Within ML-r²SCAN+rVV10, CuPd(110) on ZrSi(210) (FeB structure) (remark: this method failed a lab check) is found to have a work of separation of 3.56 J/m². Within ML-r²SCAN+rVV10, Cu3Au(111) on Sr-ended SrHfO3(101) (orthorhombic perovskite structure) (remark: this method failed a lab check) is found to have a work of separation of 1.02 J/m². NbB(010) (CrB structure) covered by Ta(110) was studied in ML-r²SCAN+rVV10 (remark: this method failed a lab check), where its work of separation equals 4.81 J/m². Within ML-r²SCAN+rVV10, B-terminated AlB2(10−14) (aluminium diboride structure) covered by Sn(100) (remark: this method failed a lab check) is found to have a work of separation of 1.35 J/m². B-terminated Mo2B(001) (CuAl2 structure) covered by Pb(001) was studied in ML-r²SCAN+rVV10 (remark: this method failed a lab check), where its work of separation equals 1.52 J/m². Within ML-r²SCAN+rVV10, RuO2(101) (rutile structure) covered by Ca(001) (remark: this method failed a lab check) is found to have a work of separation of 3.65 J/m². Within ML-r²SCAN+rVV10, Pb(001) on N-ended TaN(11−21) (ε-TaN structure) (remark: this method failed a lab check) is found to have a work of separation of 1.15 J/m². Within ML-r²SCAN+rVV10, Co(0001) on Ti-ended PbTiO3(100) (tetragonal perovskite structure) (remark: this method failed a lab check) is found to have a work of separation of 1.60 J/m². CaCO3(10−14) (calcite structure) covered by CuAu(101) was studied in ML-r²SCAN+rVV10 (remark: this method failed a lab check), where its work of separation equals 0.58 J/m². Within ML-r²SCAN+rVV10, Ir(001) on BaO(110) (rock salt structure) (remark: this method failed a lab check) is found to have a work of separation of 1.81 J/m². Within ML-r²SCAN+rVV10, La2O3(0001) (A-type sesquioxide structure) covered by CuAu(101) (remark: this method failed a lab check) is found to have a work of separation of 0.91 J/m². TaN(10−11) (ε-TaN structure) covered by Li(110) was studied in ML-r²SCAN+rVV10 (remark: this method failed a lab check), where its work of separation equals 2.32 J/m². Within ML-r²SCAN+rVV10, Ti-terminated Ti2SC(0001) (211 MAX structure) covered by Cu(001) (remark: this method failed a lab check) is found to have a work of separation of 4.10 J/m². MoSi2(101) (molybdenum disilicide structure) covered by Bi(0001) was studied in ML-r²SCAN+rVV10 (remark: this method failed a lab check), where its work of separation equals 0.98 J/m². Within ML-r²SCAN+rVV10, ZrO2(100) (polar orthorhombic hafnia structure) covered by Cu(001) (remark: this method failed a lab check) is found to have a work of separation of 1.11 J/m². Within ML-r²SCAN+rVV10, In2O3(110) (bixbyite structure) covered by CuZn(110) (remark: this method failed a lab check) is found to have a work of separation of 1.52 J/m². Within ML-r²SCAN+rVV10, Al-terminated Ti2AlC(0001) (211 MAX structure) covered by Pt(111) (remark: this method failed a lab check) is found to have a work of separation of 4.85 J/m². CuAu(101) on Ca-ended CaTiO3(010) (orthorhombic perovskite structure) was studied in ML-r²SCAN+rVV10 (remark: this method failed a lab check), where its work of separation equals 0.89 J/m². NbN(110) (rock salt structure) covered by Sr(001) was studied in ML-r²SCAN+rVV10 (remark: this method failed a lab check), where its work of separation equals 2.03 J/m². BaSO4(100) (baryte structure) covered by Pd(111) was studied in ML-r²SCAN+rVV10 (remark: this method failed a lab check), where its work of separation equals 0.58 J/m². Within ML-r²SCAN+rVV10, NaTaO3(120) (orthorhombic perovskite structure) covered by Ir(001) (remark: this method failed a lab check) is found to have a work of separation of 1.32 J/m². Within ML-r²SCAN+rVV10, ScPO4(100) (zircon structure) covered by Zn(0001) (remark: this method failed a lab check) is found to have a work of separation of 0.41 J/m². Within ML-r²SCAN+rVV10, CuPd(110) on Y2SiO5(−111) (X2 oxyorthosilicate structure) (remark: this method failed a lab check) is found to have a work of separation of 1.17 J/m². Pb(001) on BeO(10−10) (wurtzite structure) was studied in ML-r²SCAN+rVV10 (remark: this method failed a lab check), where its work of separation equals 0.33 J/m². Al3Sc(111) on LaScO3(001) (orthorhombic perovskite structure) was studied in ML-r²SCAN+rVV10 (remark: this method failed a lab check), where its work of separation equals 1.39 J/m². Within ML-r²SCAN+rVV10, CaTiO3(001) (orthorhombic perovskite structure) covered by Ni(001) (remark: this method failed a lab check) is found to have a work of separation of 1.58 J/m². SnO2-terminated BaSnO3(001) (cubic perovskite structure) covered by Bi(0001) was studied in ML-r²SCAN+rVV10 (remark: this method failed a lab check), where its work of separation equals 0.65 J/m². Zr-terminated ZrB2(0001) (aluminium diboride structure) covered by Co(0001) was studied in ML-r²SCAN+rVV10 (remark: this method failed a lab check), where its work of separation equals 4.75 J/m². Pt(111) on ZrN(001) (rock salt structure) was studied in ML-r²SCAN+rVV10 (remark: this method failed a lab check), where its work of separation equals 3.94 J/m². AgMg(110) on LiGaO2(100) (β-NaFeO2 structure) was studied in ML-r²SCAN+rVV10 (remark: this method failed a lab check), where its work of separation equals 1.78 J/m². PbF2(111) (fluorite structure) covered by Cu(111) was studied in ML-r²SCAN+rVV10 (remark: this method failed a lab check), where its work of separation equals 0.65 J/m². Within ML-r²SCAN+rVV10, Cu(001) on Re-ended ReB2(0001) (rhenium diboride structure) (remark: this method failed a lab check) is found to have a work of separation of 4.07 J/m².